At the ML-r2SCAN+rVV10 with HSE06 band edges level, the NaBiO<sub>3</sub>(0001) [R-3]/CoF<sub>2</sub>(100) [P4<sub>2</sub>/mnm] heterojunction, coincidence cell 3 shows a valence offset (film less substrate) of 0.92 eV.
According to ML-r2SCAN+rVV10 with HSE06 band edges, C2/m Ga4GeO8(001) on P63/mmc BaAgP(0001) has a valence offset (film less substrate) of -4.33 eV.
At the ML-r2SCAN+rVV10 with HSE06 band edges level, the InN(0001)A [P6<sub>3</sub>mc]/NaInSe<sub>2</sub>(01-12) [R-3m] heterojunction shows a valence offset (film less substrate) of -0.13 eV.
According to ML-r2SCAN+rVV10 with HSE06 band edges, the LuNbO<sub>4</sub>(010) [C2/c]/AlGa<sub>3</sub>N<sub>4</sub>(010) [Cm] [wurtzite (11-20)] heterojunction has a valence offset (film less substrate) of -1.71 eV.
According to ML-r2SCAN+rVV10 with HSE06 band edges, the NaF(100) [Fm-3m]/HfGeO<sub>4</sub>(112) [I4<sub>1</sub>/a] heterojunction has a valence offset (film less substrate) of -2.08 eV.
At the ML-r2SCAN+rVV10 with HSE06 band edges level, the CdS(11-20) [P6<sub>3</sub>mc]/AlGaAs<sub>2</sub>(112) [P-4m2] [zincblende (110)] heterojunction shows a valence offset (film less substrate) of -1.29 eV.
According to ML-r2SCAN+rVV10 with HSE06 band edges, the InGaP<sub>2</sub>(001) [P-4m2] [zincblende (100)]/Mg<sub>2</sub>Sn(110) [Fm-3m] heterojunction has a valence offset (film less substrate) of -0.93 eV.
According to ML-r2SCAN+rVV10 with HSE06 band edges, Ia-3d Y3Al5O12(110) on I4/mmm Sr4P2O(001) has a valence offset (film less substrate) of -3.52 eV.
According to ML-r2SCAN+rVV10 with HSE06 band edges, P63mc CdSe(10-10) on Pmn21 Cu2MgSiS4(010) has a valence offset (film less substrate) of -0.08 eV.
According to ML-r2SCAN+rVV10 with HSE06 band edges, the AuBr(001) [P4<sub>2</sub>/ncm]/Ca<sub>4</sub>Bi<sub>2</sub>O(001) [I4/mmm] heterojunction has a valence offset (film less substrate) of -1.99 eV.
At the ML-r2SCAN+rVV10 with HSE06 band edges level, the ZrO<sub>2</sub>(001) [P4<sub>2</sub>/nmc]/GeO<sub>2</sub>(100) [P4<sub>2</sub>/mnm] heterojunction shows a valence offset (film less substrate) of -0.24 eV.
At the ML-r2SCAN+rVV10 with HSE06 band edges level, the RbBr(110) [Fm-3m]/KErS<sub>2</sub>(0001) [R-3m] heterojunction (remark: 4f levels left out) shows a valence offset (film less substrate) of -2.19 eV.
At the ML-r2SCAN+rVV10 with HSE06 band edges level, P4/nmm CaHCl(001) on R3m BaTiO3(11-20), fit 2 shows a valence offset (film less substrate) of 0.41 eV.
At the ML-r2SCAN+rVV10 with HSE06 band edges level, the ZnS(110) [F-43m]/SrGa<sub>2</sub>Te<sub>4</sub>(110) [Cccm] heterojunction, coincidence cell 2 shows a valence offset (film less substrate) of -0.97 eV.
According to ML-r2SCAN+rVV10 with HSE06 band edges, the CaWO<sub>4</sub>(112) [I4<sub>1</sub>/a]/SiO<sub>2</sub>(10-10) [P3<sub>2</sub>21] heterojunction has a valence offset (film less substrate) of 0.50 eV.
According to ML-r2SCAN+rVV10 with HSE06 band edges, orthorhombic Zr3N4(101) on top of cubic K2PtCl6(100) has a valence offset (film less substrate) of 2.06 eV.
According to ML-r2SCAN+rVV10 with HSE06 band edges, R-3m NaTmS2(10-14) on Pm-3m K3OI(110), fit 2 (remark: 4f levels left out) has a valence offset (film less substrate) of -1.87 eV.
According to ML-r2SCAN+rVV10 with HSE06 band edges, the Bi<sub>2</sub>Te<sub>3</sub>(0001) [R-3m]/ZrMo<sub>2</sub>O<sub>8</sub>(20-1) [C2/c] heterojunction has a valence offset (film less substrate) of 3.50 eV.
At the ML-r2SCAN+rVV10 with HSE06 band edges level, the NaBr(100) [Fm-3m]/CsCl(100) [Pm-3m] heterojunction shows a valence offset (film less substrate) of 0.69 eV.
At the ML-r2SCAN+rVV10 with HSE06 band edges level, the CaCN<sub>2</sub>(01-12) [R-3m]/InN(11-20) [P6<sub>3</sub>mc] heterojunction shows a valence offset (film less substrate) of -0.43 eV.
At the ML-r2SCAN+rVV10 with HSE06 band edges level, the ZnS(110) [F-43m]/MoTe<sub>2</sub>(0001) [P6<sub>3</sub>/mmc] heterojunction, coincidence cell 2 shows a valence offset (film less substrate) of -1.57 eV.
At the ML-r2SCAN+rVV10 with HSE06 band edges level, the ZrO<sub>2</sub>(111) [Fm-3m]/SrTiO<sub>3</sub>(110) [Pm-3m] heterojunction shows a valence offset (film less substrate) of -0.01 eV.
At the ML-r2SCAN+rVV10 with HSE06 band edges level, F-43m ScPtSb(110) on P6222 MnGe2(10-10) shows a valence offset (film less substrate) of 0.85 eV.
According to ML-r2SCAN+rVV10 with HSE06 band edges, Fm-3m RbCl(100) on P42/mnm MgF2(110) has a valence offset (film less substrate) of 3.15 eV.
At the ML-r2SCAN+rVV10 with HSE06 band edges level, the YScO<sub>3</sub>(001) [Pnma]/WSe<sub>2</sub>(0001) [P6<sub>3</sub>/mmc] heterojunction, coincidence cell 2 shows a valence offset (film less substrate) of -1.36 eV.
According to ML-r2SCAN+rVV10 with HSE06 band edges, the LiOH(001) [P4/nmm]/NaBr(100) [Fm-3m] heterojunction has a valence offset (film less substrate) of -0.25 eV.
According to ML-r2SCAN+rVV10 with HSE06 band edges, the CaWO<sub>4</sub>(101) [I4<sub>1</sub>/a]/Ge(100) [Fd-3m] heterojunction, coincidence cell 3 has a valence offset (film less substrate) of -4.19 eV.
At the ML-r2SCAN+rVV10 with HSE06 band edges level, the Mg<sub>2</sub>Si(110) [Fm-3m]/PbF<sub>2</sub>(111) [Fm-3m] heterojunction shows a valence offset (film less substrate) of 4.06 eV.
At the ML-r2SCAN+rVV10 with HSE06 band edges level, the RbNdO<sub>2</sub>(0001) [R-3m]/Cu<sub>2</sub>HgGeS<sub>4</sub>(001) [I-42m] heterojunction (remark: 4f levels left out) shows a valence offset (film less substrate) of 0.35 eV.
According to ML-r2SCAN+rVV10 with HSE06 band edges, the CdSe(111)A [F-43m]/SrO(100) [Fm-3m] heterojunction has a valence offset (film less substrate) of 1.00 eV.
At the ML-r2SCAN+rVV10 with HSE06 band edges level, R-3m YOF(0001) on Pa-3 MgTe2(100) shows a valence offset (film less substrate) of -2.98 eV.
At the ML-r2SCAN+rVV10 with HSE06 band edges level, Cc Ga2Se3(010) on Fd-3m Si(100) shows a valence offset (film less substrate) of -0.70 eV.